compound & symmetry & functional & result \\
\hline
Pu$_{2}$Al$_{2}$BC$_{3}$N$_{9}$ & #12 & ML-HSE & ε$_{inf}$ 4.76 \\
Cu$_{2}$SiO$_{2}$S & #36 & ML-r²SCAN & optical dielectric constant calculated with r2SCAN 5.14 \\
AgCdGaTe$_{3}$ & #20 & ML-r2SCANh & ε$_{inf}$ 8.2 \\
Ba$_{3}$CaRu$_{2}$O$_{9}$ & #194 & ML-PBEsol+U & ε$_{inf}$ 5.96 \\
KLiSe & #62 & ML-HSE & ε$_{inf}$ 3.74 \\
AgCd2PS4 & I-42m & ML-r2SCAN and r2SCAN+rVV10 & ε$_{inf}$ 6.31 \\
La$_{7}$YGe$_{4}$Pd$_{4}$O$_{24}$ & #148 & ML-r2SCAN+U and HSE06 & ε$_{inf}$ 4.87 \\
MgAgP$_{2}$Br$_{5}$Cl$_{2}$ & #148 & ML-r²SCAN & optical dielectric constant calculated with r2SCAN 3.77 \\
PbSn2ClF5 & R-3m & ML-HSE & ε$_{inf}$ 3.59 \\
K$_{8}$SrInPb$_{3}$IF$_{16}$ & #1 & ML-r²SCAN & optical dielectric constant calculated with r2SCAN 2.59 \\
PdP2O7 & P21/c & ML-r2SCAN and HSE06 & ε$_{inf}$ 4.12 \\
V$_{3}$Cr$_{15}$Fe$_{2}$O$_{30}$ & #11 & ML-HSE06, on the structure from r2SCAN & ε$_{inf}$ 5.33 \\
Si$_{3}$As & #12 & ML-r²SCAN & ε$_{inf}$ 10.3 \\
Er$_{4}$O$_{4}$Se$_{3}$ & #38 & ML-r²SCAN & optical dielectric constant calculated with r2SCAN 7.89 \\
Sr6Te4Pd3S2 & P2/c & ML-r2SCAN and r2SCAN+rVV10 & ε$_{inf}$ 7.97 \\
Ag2B2SeS3 & P212121 & ML-r²SCAN & optical dielectric constant calculated with r2SCAN 7.01 \\
AuInHfO$_{5}$ & #1 & ML-r²SCAN & ε$_{inf}$ 5.21 \\
Sr$_{6}$Al$_{3}$BP$_{8}$ & #15 & ML-r²SCAN & optical dielectric constant calculated with r2SCAN 7.26 \\
Mg$_{13}$BeTe$_{6}$Se$_{8}$ & #215 & ML-r²SCAN & optical dielectric constant calculated with r2SCAN 4.69 \\
Li$_{2}$Ta$_{2}$SO$_{9}$ & #62 & ML-r²SCAN & optical dielectric constant calculated with r2SCAN 3.80 \\
BPH$_{6}$ & #146 & ML-r²SCAN & optical dielectric constant calculated with r2SCAN 2.45 \\
Mg$_{2}$GeSiAs$_{4}$ & #82 & ML-r²SCAN & optical dielectric constant calculated with r2SCAN 9.3 \\
Ga$_{3}$SbS$_{3}$ & #14 & ML-r²SCAN & optical dielectric constant calculated with r2SCAN 7.02 \\
Cu$_{6}$GeWS$_{8}$ & #216 & ML-r²SCAN & ε$_{inf}$ 7.39 \\